Surrogate-model predictions

We ran ML-predicted r2SCAN+rVV10 on Ni(001)/CaO(001) (rock salt structure) (remark: this method failed a lab check: a work of adhesion's change between two substrates) and found that its work of separation is 1.3 J/m².

We ran ML-predicted r2SCAN+rVV10 on Cmcm TiSi2(010) on P4/nmm Ta2Se(001) and found that its work of separation is 1.2 J/m².

We ran ML-predicted r2SCAN+rVV10 on Ir(001)/TaB(111) (CrB structure) (remark: this method has passed no lab check, and failed one on pairs that react) and found that its work of separation is 6.2 J/m².

We ran ML-predicted r2SCAN+rVV10 on the LiF(100) [Fm-3m]/Ca$_3$Ti$_2$O$_7$(100) [Cmc2$_1$] interface and found that its work of separation is 0.7 J/m².